Machine-learning estimates, not calculations

Compound; Space group; Case; Theory; Remark; Result
zinc-blende ZnSe; -; extra, interstitial Ni atom beside an extra, interstitial Li atom; ML-HSE06; -; binding energy of the +3 complex -0.68 eV
4H-SiC; P63mc; O on C's site next to interstitial Fe; ML-HSE06; shallow levels aren't counted; +2/+1 level relative to the VBM 1.58 eV
monoclinic ZrO2; -; aluminum in place of one zirconium atom next to an extra, interstitial zirconium atom; surrogate HSE06; -; binding energy of the complex formed via Al_Zr(-1) + Zr_i(+1) → Al_Zr–Zr_i(0) 1.21 eV
bulk 2H-WSe2; -; Ba on interstitial sites [+2]; estimated r2SCAN; -; activation energy for migration 1.68 eV
argutite (GeO2); -; Cl_O-W_Ge pair; ML-HSE06; -; binding energy for E_F pinned at the valence band's top -0.87 eV
bixbyite Sc2O3; -; +2 state of interstitial Pt atoms; ML-estimated r2SCAN; -; migration barrier 1.87 eV
silicon; -; Co_i-Na_i pair; ML-predicted HSE06; shallow levels aren't counted; location of ε(+2/+1) above the valence band edge 0.71 eV
zinc-blende GaAs; F-43m; nearest-neighbour pair of Be at an interstitial site and La on the Ga sublattice; ML-estimated HSE06; shallow levels aren't counted; transition level above valence band (+2/0) 1.05 eV
rutile SnO2; P42/mnm; nearest-neighbor pair of a Mn interstitial and an extra, interstitial Co atom; ML-HSE06; shallow levels aren't counted; ε(+6/+5) above the valence band maximum 0.15 eV
wurtzite ZnO; P63mc; chlorine atom occupying an oxygen site paired with an indium atom occupying a zinc site; surrogate HSE06; -; binding energy in the neutral charge state -0.79 eV
bulk 2H-WS2; -; Ge_W-Li_W complex; estimated HSE06; -; binding energy at E_F = mid-gap 0.16 eV
monoclinic HfO2; -; Fe on the Hf site next to Sn in place of one Hf atom; ML-predicted HSE06; -; binding energy in the neutral charge state 0.04 eV
α-quartz SiO2; P3221; Li at a site normally held by Si adjacent to one Li atom in an interstitial position; ML-estimated HSE06; -; neutral-state association energy 7.71 eV
GaP; F-43m; vacancy-mediated Zr diffusion, zinc-blende, on Ga's site, paired with a vacancy of Ga, charge -2; surrogate HSE06; -; activation energy for migration 2.19 eV
HfZrO4; Pc; I on O's site next to a vacancy of Hf, an ordered alloy; ML-estimated HSE06; shallow levels aren't counted; +5/+3 transition level relative to the CBM (downward) 4.65 eV
Y2O3; Ia-3; P migration by the interstitial mechanism, bixbyite, charge +3; estimated r2SCAN; -; hopping barrier for long-range diffusion 1.93 eV
anatase TiO2; I41/amd; first-neighbour pair formed by the Li_Ti substitutional defect and Co at an interstitial site; ML-estimated HSE06; -; binding energy (attraction positive) for Li_Ti(0) + Co_i(+3) → Li_Ti–Co_i(+3) 0.95 eV
zinc-blende InP; -; yttrium on the indium site next to an interstitial vanadium atom; ML-estimated HSE06; -; binding energy (positive if they attract) (Y_In(0) + vanadium_i(0) → Y_In–vanadium_i(0)) 0.21 eV
monoclinic Ga2O3; -; nearest-neighbor pair of a Na atom at an interstitial site and substitutional S on the O sublattice; estimated HSE06; -; Fermi-level-dependent binding energy at the conduction band's bottom 0.03 eV
hexagonal La2O3; P-3m1; complex of C substituting for La and a Se atom occupying an O site; ML-estimated HSE06; shallow levels aren't counted; transition level above valence band (+1/-1) 4.02 eV
bixbyite In2O3; Ia-3; Na substituting for In beside a Mg atom occupying an In site; ML-HSE06; shallow levels aren't counted; -2/-3 charge-state transition energy above the VBM 1.94 eV
TiN; Fm-3m; Cr_N with a neighbouring V_N, rock-salt; ML-r2SCAN; -; diffusion barrier 3.73 eV
wurtzite AlN; -; single Ga atom replacing Al with Fe at an interstitial site as its nearest neighbour; surrogate HSE06; -; energy released by the reaction Ga_Al(0) + Fe_i(+1) → Ga_Al–Fe_i(+1) 0.05 eV
C; -; Mg substituting C and migrating via a C vacancy, q = -4, diamond-cubic; ML-estimated HSE06; -; migration barrier 7.06 eV